Surrogate-model predictions

| compound | functional | remark | work of separation [J/m²] |
|---|---|---|---|
| InP(100)/SnSe(010) (Cmcm) junction | ML-r2SCAN+rVV10 | - | 0.55 |
| ZrS(001)/SiC(100) (F-43m) junction | ML-r2SCAN+rVV10 | this method failed a lab check: work of separation | 2.33 |